Surrogate-model predictions

1. bixbyite indium(III) oxide [Ia-3, #206], defect pair of Y substituting for In and As substituting for In (Y_In–As_In): estimated DFT-HSE06 (remark: shallow levels aren't counted) (+2/0) CTL above the VBM 2.29 eV
2. α-quartz silica [P3₂21, #154], defect pair of Y substituting for Si and S substituting for O (Y_Si–S_O): surrogate DFT-HSE06 (remark: shallow levels aren't counted) (+4/+3) CTL below the CBM 7.45 eV
3. theta-aluminum oxide [C2/m, #12], defect pair of a Ni interstitial defect and Ga substituting for Al (Niᵢ–Ga_Al): ML-DFT-HSE06 (remark: shallow levels aren't counted) (+3/+2) CTL above the VBM 0.2 eV
4. β-gallium(III) oxide, Heᵢ migration, +2 charge state: estimated DFT-r2SCAN migration barrier 0.77 eV
5. C [Fd-3m], As on C's site next to Cl on C's site: estimated DFT-HSE06 binding energy of the complex (> 0 is attractive) for As_C[+1] + Cl_C[0] ⇌ (As_C–Cl_C)[+1] 1.01 eV
6. gallium arsenide (GaAs), defect pair of Si substituting for Ga and Sc substituting for Ga (Si_Ga–Sc_Ga): ML-predicted DFT-HSE06 binding energy of the complex (> 0 is attractive) for Sc_Ga[0] + Si_Ga[+1] ⇌ (Sc_Ga–Si_Ga)[+1] 0.03 eV
7. tetragonal zirconium dioxide, Sbᵢ migration, +3 charge state: ML-estimated DFT-r2SCAN migration barrier 2.02 eV
8. monoclinic HZO (HfZrO₄) [Pc, #7], defect pair of a native O interstitial and N substituting for O (Oᵢ–N_O), ordered alloy: surrogate DFT-HSE06 binding energy of the complex (> 0 is attractive) for neutral defects 1.3 eV
9. gallium nitride (GaN), defect pair of a Ga-on-N antisite and C substituting for Ga (Ga_N–C_Ga): estimated DFT-HSE06 (remark: shallow levels aren't counted) (+1/0) CTL above the VBM 2.02 eV
10. rhombohedral LaAlO3 [R-3c], Cd on La's site next to Si on Al's site: surrogate DFT-HSE06 (remark: shallow levels aren't counted) (+1/0) CTL above the VBM 0.4 eV
11. InGaZnO4 [P2/m], Sn on Zn's site next to interstitial O, an ordered alloy: ML-predicted DFT-HSE06 (remark: shallow levels aren't counted) (+2/0) CTL above the VBM 1.67 eV
12. 3C-silicon carbide, F–vacancy pair moving on the Si sublattice, +1 charge state: surrogate DFT-HSE06 migration barrier 7.3 eV
13. monoclinic hafnia, defect pair of a Ni interstitial defect and Sr substituting for Hf (Niᵢ–Sr_Hf): ML-predicted DFT-HSE06 binding energy of the complex (> 0 is attractive) for Sr_Hf[-2] + Niᵢ[+2] ⇌ (Sr_Hf–Niᵢ)[0] 1.39 eV
14. aluminum nitride (AlN), Mo–vacancy pair moving on the Al sublattice, -2 charge state: ML-DFT-HSE06 migration barrier 3.04 eV
15. c-boron nitride, defect pair of Sn substituting for B and Hf substituting for B (Sn_B–Hf_B): ML-estimated DFT-HSE06 binding energy of the complex (> 0 is attractive) for Hf_B[+1] + Sn_B[+1] ⇌ (Hf_B–Sn_B)[+2] -0.74 eV
16. indium phosphide (InP), defect pair of a vanadium interstitial defect and a H interstitial defect: surrogate DFT-HSE06 binding energy of the complex (> 0 is attractive) for Hᵢ[+1] + vanadiumᵢ[0] ⇌ (Hᵢ–vanadiumᵢ)[+1] 0.98 eV
17. sinoite (disilicon dinitride oxide), defect pair of a Li interstitial defect and Te substituting for N (Liᵢ–Te_N): ML-DFT-HSE06 (remark: shallow levels aren't counted) (0/-2) CTL above the VBM 6.07 eV
18. zinc oxide (ZnO), defect pair of Cu substituting for Zn and Ag substituting for Zn (Cu_Zn–Ag_Zn): estimated DFT-HSE06 (remark: shallow levels aren't counted) (+1/0) CTL below the CBM 2.26 eV
19. anatase titanium dioxide, Mo–vacancy pair moving on the Ti sublattice, -2 charge state: ML-DFT-HSE06 migration barrier 2.73 eV
20. HfSiO4 [I41/amd], W migration by the interstitial mechanism, zircon-type, charge 0: ML-DFT-HSE06 migration barrier 1.18 eV
21. bixbyite yttria, Nbᵢ migration, +5 charge state: ML-predicted DFT-r2SCAN migration barrier 2.01 eV
22. germanium (Ge), defect pair of an O interstitial defect and a K interstitial defect (Oᵢ–Kᵢ): surrogate DFT-HSE06 binding energy of the complex (> 0 is attractive) for Fermi level at the valence band maximum 0.39 eV
23. gallium antimonide (GaSb), Siᵢ migration, +2 charge state: ML-predicted DFT-r2SCAN migration barrier 0.87 eV
24. α-tin monoxide, defect pair of a Fe interstitial defect and Cl substituting for O (Feᵢ–Cl_O): ML-predicted DFT-HSE06 binding energy of the complex (> 0 is attractive) for Fermi level at the valence band maximum -0.5 eV
25. silicon (Si), defect pair of a Cr interstitial defect and a substitutional Sb atom (Crᵢ–Sb_Si): ML-estimated DFT-HSE06 binding energy of the complex (> 0 is attractive) for Sb_Si[+1] + Crᵢ[0] ⇌ (Sb_Si–Crᵢ)[+1] 0.08 eV
26. zircon-type ZrSiO₄, defect pair of a H interstitial defect and Ta substituting for Zr (Hᵢ–Ta_Zr): ML-DFT-HSE06 (remark: shallow levels aren't counted) (+2/0) CTL above the VBM 4.04 eV
27. tetragonal germania, defect pair of N substituting for O and Ba substituting for Ge (N_O–Ba_Ge): ML-predicted DFT-HSE06 (remark: shallow levels aren't counted) (-1/-2) CTL above the VBM 2.07 eV
28. zinc-blende SiGe, defect pair of a Cr interstitial defect and a Ge vacancy (Crᵢ–V_Ge), ordered alloy: ML-predicted DFT-HSE06 binding energy of the complex (> 0 is attractive) for Fermi level in the middle of the gap 2.56 eV